Neural-network predictions for materials that may not exist

BaWO4 (101) with a Pd (001) overlayer was studied in ML-r²SCAN+rVV10 with HSE06 band edges, where its Schottky barrier Φn equals 3.0 eV.